Approximate values: calculated results with some random noise added.

When lanthanum replacing zirconium adjacent to yttrium replacing zirconium in monoclinic ZrO₂ is treated with approximate DFT-HSE06, the pairing energy (energy cost of separating the pair) for (La_Zr-Y_Zr)× formed from La_Zr× + Y_Zr× is 0.4 eV.
At the approximate r²SCAN+rVV10 with HSE06 band edges level, the conduction band lineup (MoS₂ measured from HfSeS) for a bilayer with MoS₂ on top of HfSeS is about 0.3 eV.
For the work of separation per unit area for pyrite-type PdAs₂(100) on top of tetragonal Ga₂Te₅(121) (remark: this method failed a lab check: work of separation), the approximate r²SCAN+rVV10 value is about 0.9 J m⁻².
For a system consisting of indium occupying the germanium site at the interface of GaAs grown on (001)-oriented germanium (0.78×10¹⁴/cm²), the approximate DFT-r2SCAN impurity energy at the interface relative to the Ge interior is about -0.7 eV.
The table lists the approximate DFT-r2SCAN ΔE_m ([0 0 1] direction) for tungsten interstitial migration in zircon-type HfSiO₄ (charge state +6) as about 1.4 eV.
In the approximate DFT-HSE06 description of fluorine replacing oxygen adjacent to yttrium replacing hafnium in ordered Hf₀.₅Zr₀.₅O₂ (#7, ordered arrangement of the alloy atoms), the metastable (0/-) defect level below the bottom of the conduction band is 0.4 eV.
When a solid solution of potassium in ruthenium at a temperature of 400 K is treated with approximate DFT-r2SCAN, the grain boundary segregation energy for the lowest-energy site is -2.5 eV.
[approximate r²SCAN+rVV10 with HSE06 band edges] The conduction band lineup (Mo₀.₂₅W₀.₇₅Se₂ measured from ZrS₂) for a bilayer with Mo₀.₂₅W₀.₇₅Se₂ on top of ZrS₂ is about 1.7 eV.
The short answer is that the approximate DFT-HSE06 pairing energy (energy cost of separating the pair) for neutral defects for Si on As's site next to a vacancy of As in zinc-blende GaAs (F-43m) (remark: v_As can rearrange into a lower defect) is about 1.06 eV.
Applied to Mo Σ3(111) with S_i at GB site 1, approximate r²SCAN (Ansatz, on a learned potential's structure, mesh ang: 24) gives the average segregation energy per defect as about -1.96 eV.
For Sn solute in hcp Co at 700 K, the intergranular segregation free energy at the approximate DFT-r2SCAN level of theory is about -0.17 eV.
